Estimates for ideal, clean interfaces

estimated r²SCAN+rVV10 gives the P4/mmm FePt(100)/Cmc21 Zn2PN3(100) interface (remark: this method failed a lab check: work of separation) a work of separation of 1.56 J/m².
estimated r²SCAN+rVV10 predicts that the P4/mmm FeNi(101)/R3m MoS2(0001) interface (remark: this method failed a lab check: work of separation) has a work of separation of 1.25 J/m².
estimated r²SCAN+rVV10 predicts that the Fm-3m Pt(110)/P63/mmc CuAlO2(10-10) interface (remark: this method failed a lab check: work of separation) has a work of separation of 1.38 J/m².
estimated r²SCAN+rVV10 predicts that the P63/mmc Zn(0001)/R-3 La4Ti3O12(0001) interface (remark: this method failed a lab check: work of separation) has a work of separation of 0.71 J/m².
estimated r²SCAN+rVV10 gives P63/mmc Ru(10-10) on C2/m NbAs2(20-1) a work of separation of 3.89 J/m².
estimated r²SCAN+rVV10 gives the Pm-3m FeNi3(111)/R-3 ZnGeO3(0001) interface (remark: this method failed a lab check: work of separation) a work of separation of 1.26 J/m².
estimated r²SCAN+rVV10 gives the I4/mmm VNi3(001)/Cmc21 MoP2(010) interface a work of separation of 3.35 J/m².
estimated r²SCAN+rVV10 predicts that the Cmcm VB(010)/Pnma TiSi(110) interface has a work of separation of 4.01 J/m².